Compound & Space group & Functional & E_coh per atom [eV atom⁻¹] \\
\hline
NiZnAl4 & P4/nbm & ML-DFT (r2SCAN) & 3.62 \\
Pr2Tm4Te9 & I41/acd & ML-r2SCAN+rVV10 & 4.92 \\
Sc8Fe3Ru4 & Pm-3m & ML-DFT (r2SCAN) & 5.06 \\
LiNb4N3 & P63/mmc & ML-DFT (r2SCAN) & 6.28 \\
Ca2Ni4Ge3S & P-4m2 & ML-DFT (r2SCAN) & 4.38 \\
HgUO2(PoO3)2 & C2/m & ML-r2SCAN+rVV10 & 4.56 \\
HfI2 & R-3m & ML-r2SCAN+rVV10 & 4.02 \\
KInGeSe4 & P21 & ML-r2SCAN+rVV10 & 3.39 \\